Surrogate-model predictions

ML-HSE06 run on diamond (C), Ni atom at an interstitial site beside an extra, interstitial Na atom (remark: shallow levels aren't counted) finished: 0/-1 level, VBM-referenced = 5.09 eV
ML-predicted r2SCAN run on TiO2 [I41/amd], Cr migration by the interstitial mechanism, anatase, charge +1 finished: migration barrier = 0.81 eV
ML-predicted r2SCAN run on hexagonal La2O3, -1 state of As_O with a neighbouring V_O finished: migration barrier = 2.81 eV
estimated HSE06 run on β-Si3N4 [P63/m], I on N's site next to Sr on Si's site (remark: shallow levels aren't counted) finished: E(+2/+1) − E_VBM = 0.92 eV